Estimated by a model fitted to DFT

When monoclinic Ta2Se3(10-1) on a PbFCl-type barium hydride bromide (001) substrate is calculated with ML-predicted r2SCAN+rVV10 (remark: this method failed a lab check: work of separation), the ideal work of separation is 0.3 J/m^2.

When orthorhombic ZrGeTe4(010) on a perovskite NdRhO3(100) substrate is calculated with ML-predicted r2SCAN+rVV10, the ideal work of separation is 0.6 J/m^2.

We ran ML-predicted r2SCAN+rVV10 on cubic yttrium hexaboride (111) on a bcc sodium(100) substrate and found that its ideal work of separation is 0.8 J/m^2.

We ran ML-predicted r2SCAN+rVV10 on orthorhombic chrome carbide (001) on a tetragonal VNi3(101) substrate and found that its ideal work of separation is 5.1 J/m^2.

When Pnma Sr3GeO(100) on Fm-3m K2SnCl6(110) is calculated with ML-predicted r2SCAN+rVV10, the ideal work of separation is 1.4 J/m^2.

When orthorhombic platinum silicide (100) on an α-GaGeTe(0001) substrate is calculated with ML-predicted r2SCAN+rVV10 (remark: this method failed a lab check: work of separation), the ideal work of separation is 0.4 J/m^2.

When R-3m LiPb(11-20) on P2/c InNbO4(010) is calculated with ML-predicted r2SCAN+rVV10 (remark: this method failed a lab check: work of separation), the ideal work of separation is 1.2 J/m^2.

We ran ML-predicted r2SCAN+rVV10 on hexagonal neodymium(0001) on a tetragonal CoGa3(001) substrate and found that its ideal work of separation is 2.9 J/m^2.

When C49 zirconium disilicide (021) on an orthorhombic platinum monogermanide (101) substrate is calculated with ML-predicted r2SCAN+rVV10, the ideal work of separation is 2.8 J/m^2.

We ran ML-predicted r2SCAN+rVV10 on tetragonal CuAu(110) on a tetragonal platinum(II) sulfide (100) substrate (remark: this method failed a lab check: work of separation) and found that its ideal work of separation is 2.1 J/m^2.

When Cmcm ZrSi2(010) on R-3m KErS2(10-14) is calculated with ML-predicted r2SCAN+rVV10 (remark: this method failed a lab check: work of separation), the ideal work of separation is 1.2 J/m^2.

When bcc vanadium(110) on a hexagonal Y5Ge3(0001) substrate is calculated with ML-predicted r2SCAN+rVV10, the ideal work of separation is 2.9 J/m^2.

When Heusler Co2FeSi(110) on a monoclinic strontium metaniobate (010) substrate is calculated with ML-predicted r2SCAN+rVV10 (remark: this method failed a lab check: work of separation), the ideal work of separation is 1.5 J/m^2.

We ran ML-predicted r2SCAN+rVV10 on cubic rhodium silicide (111) on a cubic TiRu(111) substrate and found that its ideal work of separation is 4.5 J/m^2.

We ran ML-predicted r2SCAN+rVV10 on Cmcm Y3Ge4(001) on Pnma PdSi(111) and found that its ideal work of separation is 2.1 J/m^2.

We ran ML-predicted r2SCAN+rVV10 on cubic lanthanum(111) on a rhombohedral nickel(II) sulfide (02-21) substrate and found that its ideal work of separation is 3.3 J/m^2.

When hexagonal boron nitride (0001) on a rhombohedral ZnPdF6(0001) substrate is calculated with ML-predicted r2SCAN+rVV10, the ideal work of separation is 0.7 J/m^2.

We ran ML-predicted r2SCAN+rVV10 on orthorhombic Rb2PtS2(001) on a rhombohedral germanium telluride (11-20) substrate and found that its ideal work of separation is 0.4 J/m^2.

When cubic ScPt3(111) on a trigonal germanium dioxide (10-10) substrate is calculated with ML-predicted r2SCAN+rVV10 (remark: this method failed a lab check: work of separation), the ideal work of separation is 3.1 J/m^2.

When CrB-type tantalum monoboride (001) on an orthorhombic ditungsten carbide (101) substrate is calculated with ML-predicted r2SCAN+rVV10, the ideal work of separation is 5.3 J/m^2.

When the wurtzite-type gallium nitride (10−10)/zirconium(0001) interface is calculated with ML-predicted r2SCAN+rVV10 (remark: this method failed its lab check), the ideal work of separation is 3.1 J/m^2.

When Im-3m Cs(110) on C2/m BaBiO3(010) is calculated with ML-predicted r2SCAN+rVV10 (remark: this method failed a lab check: work of separation), the ideal work of separation is 1.1 J/m^2.

When L10 platinum manganese (001) on a cubic HfRu(100) substrate is calculated with ML-predicted r2SCAN+rVV10, the ideal work of separation is 4.4 J/m^2.

We ran ML-predicted r2SCAN+rVV10 on tetragonal tungsten disilicide (001) on a pyrochlore bismuth ruthenate (100) substrate and found that its ideal work of separation is 2.6 J/m^2.

We ran ML-predicted r2SCAN+rVV10 on I4/mmm TiAl3(001) on I-42d CuAlSe2(110) (remark: this method failed a lab check: work of separation) and found that its ideal work of separation is 1.6 J/m^2.

We ran ML-predicted r2SCAN+rVV10 on the Ti-terminated 211 MAX-type Ti2GaC(0001)/titanium nitride (001) interface (remark: this method has passed no lab check, and failed one on pairs that react) and found that its ideal work of separation is 3 J/m^2.

When hexagonal Nb5N6(10-10) on a cubic Nb3Pt(100) substrate is calculated with ML-predicted r2SCAN+rVV10, the ideal work of separation is 4.8 J/m^2.

When B2 YAg(100) on a cubic YZn(100) substrate is calculated with ML-predicted r2SCAN+rVV10, the ideal work of separation is 3.1 J/m^2.

When tetragonal Nb4N5(100) on a cubic cadmium sulfide (111)A substrate is calculated with ML-predicted r2SCAN+rVV10 (remark: this method failed a lab check: work of separation), the ideal work of separation is 1.5 J/m^2.

We ran ML-predicted r2SCAN+rVV10 on hexagonal tantalum diboride (10-11) on a hcp osmium(10-10) substrate and found that its ideal work of separation is 4.9 J/m^2.

We ran ML-predicted r2SCAN+rVV10 on rhombohedral cadmium cyanamide (01-12) on a trigonal calcium metaantimonate (10-12) substrate and found that its ideal work of separation is 0.9 J/m^2.

When β′-TaRu(110) on a B2 ErMg(111) substrate is calculated with ML-predicted r2SCAN+rVV10, the ideal work of separation is 3.3 J/m^2.